Machine-learning estimates, not calculations

With ML-r2SCAN+rVV10, we obtain for a Ni5Ge3 (110)/Zr3AlN (021) stack a work of separation of 3.86 J/m².
With ML-r2SCAN+rVV10, we obtain for a ScB12 (111)/Ge2ON2 (010) stack (remark: this method failed a lab check: work of separation) a work of separation of 3.48 J/m².
With ML-r2SCAN+rVV10, we obtain for a cubic C (100)/ThOSe (001) stack a work of separation of 1.18 J/m².
With ML-r2SCAN+rVV10, we obtain for Cmcm NiB(111) on P6/mmm YCu5(10-10) a work of separation of 3.12 J/m².
Calculations on a CuGaO2 (01-12)/PbS (111) stack with ML-r2SCAN+rVV10 yield a work of separation of 0.4 J/m².
Calculations on a cubic ZnS (100)/CaWO4 (001) stack with ML-r2SCAN+rVV10 yield a work of separation of 0.84 J/m².
With ML-r2SCAN+rVV10, we obtain for a Mo2C (111)/Zr (10-11) stack a work of separation of 4.47 J/m².
With ML-r2SCAN+rVV10, we obtain for a TmAu (100)/K2MgH4 (001) stack (remark: this method failed a lab check: work of separation) a work of separation of 0.68 J/m².
Calculations on P42/n Zr3Si(100) on P4/mmm FePt(001) with ML-r2SCAN+rVV10 yield a work of separation of 4.51 J/m².
With ML-r2SCAN+rVV10, we obtain for a Ta5N6 (0001)/Ti2O3 (0001) stack a work of separation of 4.73 J/m².
Calculations on a V2AlC (0001)/Sr2Nb5O9 (001) stack with ML-r2SCAN+rVV10 yield a work of separation of 2.29 J/m².
With ML-r2SCAN+rVV10, we obtain for a Ca2PI (0001)/Th2N2Te (102) stack a work of separation of 0.29 J/m².